# A fitted model's guesses (not simulated directly)

Compound, Functional, Remark, Predicted band gap energy by the Tauc method [eV]
melt-quenched amorphous Ge₀.₄₁S₀.₃₅Te₀.₂₄, ML-r2SCAN with HSE06's shift, a learned potential made the glass; this method failed a lab check, 0.8
melt-quenched amorphous Zr₀.₅₉Y₀.₃₂Si₀.₀₉Ox, ML-r2SCAN with HSE06's shift, a learned potential made the glass; this method failed a lab check, 5.3
amorphous Ta88Ba12 oxide, ML-r2SCAN with HSE06's shift, a learned potential made the glass; this method failed a lab check, 4.7
melt-quenched amorphous Si₀.₄₃Te₀.₃₅W₀.₁₅P₀.₀₇, ML-r2SCAN with HSE06's shift, a learned potential made the glass; this method failed a lab check, 1.2
melt-quenched amorphous Al₀.₅₄Ti₀.₂₆Ta₀.₂Ox, ML-r2SCAN with HSE06's shift, a learned potential made the glass; this method failed a lab check, 4.4
amorphous Zr60P28Hf12 oxide, ML-r2SCAN with HSE06's shift, a learned potential made the glass; this method failed a lab check, 5.4
melt-quenched amorphous Al₀.₄₃Y₀.₃₁Zr₀.₂₆Ox, ML-r2SCAN with HSE06's shift, a learned potential made the glass; this method failed a lab check, 5.5
melt-quenched amorphous Se₀.₄₃Sb₀.₂₈Te₀.₂₂Ge₀.₀₇, ML-r2SCAN with HSE06's shift, a learned potential made the glass; this method failed a lab check, 1.1